Machine-learning estimates for possibly hypothetical materials (not calculations):

amorphous Si$_{0.83}$Zr$_{0.17}$O$_{1.106}$N$_{0.596}$; ML-r2SCAN with HSE06's shift (remark: a learned potential made the glass; this method failed a lab check); predicted optical band gap E$_g$ from the Tauc plot 4.01 eV
amorphous Sb31Si38Te22S9; ML-r2SCAN with HSE06's shift (remark: a learned potential made the glass; this method failed a lab check); predicted optical band gap E$_g$ from the Tauc plot 0.63 eV
amorphous (SiO$_2$)$_{0.708}$(MgO)$_{0.267}$(Al$_2$O$_3$)$_{0.026}$; ML-r2SCAN with HSE06's shift (remark: a learned potential made the glass; this method failed a lab check); predicted optical band gap E$_g$ from the Tauc plot 6.38 eV
amorphous Ge$_{20}$As$_{33}$Te$_{17}$Se$_{30}$; ML-r2SCAN with HSE06's shift (remark: a learned potential made the glass; this method failed a lab check); predicted optical band gap E$_g$ from the Tauc plot 0.98 eV
amorphous (SiO$_2$)$_{0.571}$(Lu$_2$O$_3$)$_{0.174}$(HfO$_2$)$_{0.186}$(Sc$_2$O$_3$)$_{0.068}$; ML-r2SCAN with HSE06's shift (remark: a learned potential made the glass; this method failed a lab check); predicted optical band gap E$_g$ from the Tauc plot 6.05 eV
amorphous (TeO$_2$)$_{0.636}$(Al$_2$O$_3$)$_{0.156}$(SiO$_2$)$_{0.208}$; ML-r2SCAN with HSE06's shift (remark: a learned potential made the glass; this method failed a lab check); predicted optical band gap E$_g$ from the Tauc plot 3.87 eV
amorphous Si76Ti24 oxynitride with 58% N; ML-r2SCAN with HSE06's shift (remark: a learned potential made the glass; this method failed a lab check); predicted optical band gap E$_g$ from the Tauc plot 3.42 eV
amorphous Ag$_{34}$Te$_{45}$Se$_{21}$; ML-r2SCAN with HSE06's shift (remark: a learned potential made the glass; this method failed a lab check); predicted optical band gap E$_g$ from the Tauc plot 0.47 eV
amorphous Si59Ca41 oxynitride with 43% N; ML-r2SCAN with HSE06's shift (remark: a learned potential made the glass; this method failed a lab check); predicted optical band gap E$_g$ from the Tauc plot 4.98 eV
amorphous Mg$_{0.95}$Al$_{0.05}$O$_{0.41}$N$_{0.41}$; ML-r2SCAN with HSE06's shift (remark: a learned potential made the glass; this method failed a lab check); predicted optical band gap E$_g$ from the Tauc plot 2.56 eV
amorphous Hf$_{0.65}$Zr$_{0.25}$Ca$_{0.1}$O$_{1.527}$N$_{0.249}$; ML-r2SCAN with HSE06's shift (remark: a learned potential made the glass; this method failed a lab check); predicted optical band gap E$_g$ from the Tauc plot 4.04 eV
amorphous Ta48Ti22Fe20Si10 oxynitride with 41% N; ML-r2SCAN with HSE06's shift (remark: a learned potential made the glass; this method failed a lab check); predicted optical band gap E$_g$ from the Tauc plot 3.23 eV
amorphous As67Co15Zr13B5 oxynitride with 24% N; ML-r2SCAN with HSE06's shift (remark: a learned potential made the glass; this method failed a lab check); predicted optical band gap E$_g$ from the Tauc plot 3.53 eV
amorphous Al$_{0.34}$Y$_{0.33}$Si$_{0.33}$O$_{0.666}$N$_{0.666}$; ML-r2SCAN with HSE06's shift (remark: a learned potential made the glass; this method failed a lab check); predicted optical band gap E$_g$ from the Tauc plot 4.30 eV
amorphous Fe43K34Na15P8 oxide; ML-r2SCAN with HSE06's shift (remark: a learned potential made the glass; this method failed a lab check); predicted optical band gap E$_g$ from the Tauc plot 4.21 eV
amorphous Si$_{0.92}$Hf$_{0.06}$Ti$_{0.02}$O$_{0.651}$N$_{0.899}$; ML-r2SCAN with HSE06's shift (remark: a learned potential made the glass; this method failed a lab check); predicted optical band gap E$_g$ from the Tauc plot 3.87 eV
amorphous Ge$_{11}$Si$_6$P$_{32}$Se$_{51}$; ML-r2SCAN with HSE06's shift (remark: a learned potential made the glass; this method failed a lab check); predicted optical band gap E$_g$ from the Tauc plot 1.60 eV
amorphous (Ta$_2$O$_5$)$_{0.461}$(Bi$_2$O$_3$)$_{0.278}$(ZnO)$_{0.261}$; ML-r2SCAN with HSE06's shift (remark: a learned potential made the glass; this method failed a lab check); predicted optical band gap E$_g$ from the Tauc plot 4.14 eV
amorphous (SiO$_2$)$_{0.824}$(Ta$_2$O$_5$)$_{0.176}$; ML-r2SCAN with HSE06's shift (remark: a learned potential made the glass; this method failed a lab check); predicted optical band gap E$_g$ from the Tauc plot 5.36 eV
amorphous Nb87Lu13 oxynitride with 38% N; ML-r2SCAN with HSE06's shift (remark: a learned potential made the glass; this method failed a lab check); predicted optical band gap E$_g$ from the Tauc plot 3.09 eV
amorphous Si$_{0.71}$Al$_{0.12}$Ca$_{0.09}$B$_{0.08}$O$_{0.463}$N$_{0.898}$; ML-r2SCAN with HSE06's shift (remark: a learned potential made the glass; this method failed a lab check); predicted optical band gap E$_g$ from the Tauc plot 4.83 eV
amorphous (Ta$_2$O$_5$)$_{0.626}$(ZrO$_2$)$_{0.374}$; ML-r2SCAN with HSE06's shift (remark: a learned potential made the glass; this method failed a lab check); predicted optical band gap E$_g$ from the Tauc plot 4.70 eV
amorphous (ZrO$_2$)$_{0.98}$(Nb$_2$O$_5$)$_{0.02}$; ML-r2SCAN with HSE06's shift (remark: a learned potential made the glass; this method failed a lab check); predicted optical band gap E$_g$ from the Tauc plot 4.78 eV
amorphous (HfO$_2$)$_{0.851}$(Lu$_2$O$_3$)$_{0.149}$; ML-r2SCAN with HSE06's shift (remark: a learned potential made the glass; this method failed a lab check); predicted optical band gap E$_g$ from the Tauc plot 5.49 eV